Surrogate-model predictions (not first-principles results).

Calculations on AlAs0.3125P0.5Sb0.1875/ZnSe0.5625Te0.4375 on Ge0.9Sn0.1(001) with ML-HSE06 + SOC (remark: this method failed a lab check) yield a hole barrier from the first layer into the second of 0.11 eV.
With ML-HSE06 + SOC, we obtain for GaAs0.125Sb0.875/AlP on GaAs0.3125P0.6875(001) (remark: this method failed a lab check) a hole barrier from the first layer into the second of 2.23 eV.
Calculations on the In0.6875Al0.0625Ga0.25P–CdS heterointerface on a (001) GaAs substrate with ML-HSE06 + SOC (remark: this method failed a lab check) yield a hole barrier from the first layer into the second of 0.89 eV.
With ML-HSE06 + SOC, we obtain for the Ga0.5In0.5P–Mg0.0625Zn0.9375Se heterointerface on a (110) GaAs substrate (remark: this method failed a lab check) a hole barrier from the first layer into the second of 0.51 eV.
Calculations on the Ga0.125In0.875As–In0.5625Al0.4375As0.125P0.875 heterointerface on a (001) InP substrate with ML-HSE06 + SOC (remark: this method failed a lab check) yield a hole barrier from the first layer into the second of 0.58 eV.
Calculations on the Si–Ge0.84375Si0.15625 heterointerface on a (001) Si0.5Ge0.5 substrate with ML-HSE06 + SOC (remark: this method failed a lab check) yield a hole barrier from the first layer into the second of -0.63 eV.
Calculations on the GaSb–In0.1875Al0.75Ga0.0625As0.25Sb0.75 heterointerface on a (001) InAs substrate with ML-HSE06 + SOC (remark: this method failed a lab check) yield a hole barrier from the first layer into the second of 0.45 eV.
With ML-HSE06 + SOC, we obtain for the GaP–AlP0.1875As0.8125 heterointerface on a (110) Ge substrate (remark: this method failed a lab check) a hole barrier from the first layer into the second of 0.31 eV.